Formula; Method; Remark; Mean coordination of the cations
amorphous Ti47La41Zr8Al4 oxide; ML-r²SCAN+rVV10; a learned potential made the glass; 6.35